Estimates, from a fitted model

Columns: ML-estimated volume per atom [Å³]; ML-estimated energy of formation [eV per atom]; ML-estimated compression modulus [gigapascals]; ML-estimated Debye characteristic temperature [kelvin]
Rh$_2$NaF$_{12}$ | 13.5 -1.62 18.2 235
Li$_3$GdP$_2$S$_8$ | 21 -1.18 35.2 287
Ca$_2$ZnP$_2$ | 22 -1.08 59 401
Sr$_2$B$_5$IO$_9$ | 13.1 -2.80 60 401
FeH$_5$Cu$_2$SN$_2$O$_2$ (P2$_1$/c) | 10.8 -0.56 37.6 337
CsCeCdO$_3$ | 19.1 -2.46 61 250
Sr$_3$Zn$_5$In$_2$O$_{11}$ | 13.2 -2.20 121 385
Co$_5$Te$_4$P$_6$I$_2$O$_{27}$ | 14.0 -1.76 56 346
MnIn$_4$H$_5$N$_9$ | 11.5 0.00 86 367
CsK2DyV2O8 | 17.4 -2.75 47.8 307
KVCuF$_6$ | 14.1 -2.70 32.7 283
Fe$_2$Ge$_7$Li$_3$ (Cmmm) | 15.5 -0.20 80 359
TaNi$_3$AgO$_6$ (R$\bar{3}$c) | 10.9 -1.69 160 382
Na$_4$MnSbS$_6$ | 23 -0.96 30.3 249
La$_{10}$Al$_5$F$_4$ | 26 -1.50 58 250
KFePO$_4$ | 13.8 -2.35 55 420
GeTe$_4$H$_9$I$_2$ | 22 -0.07 11.1 134
KSc(CO$_3$)$_2$ (C2/c) | 12.5 -2.35 53 443
PbH3CCl3 | 18.1 -0.57 16.0 167
Ba$_3$Dy$_2$P$_4$Se$_{16}$ (Pbcn) | 28 -1.15 28.8 184
O$_9$H$_4$BrN$_3$S$_2$ (P2$_1$/c) | 12.5 -0.64 14.2 250
Li$_2$PrH$_2$ | 14.6 -0.41 32.9 349
CsPH$_4$C$_2$O$_6$ | 12.6 -1.41 15.7 246
EuCoSn$_3$ | 23 -0.45 63 220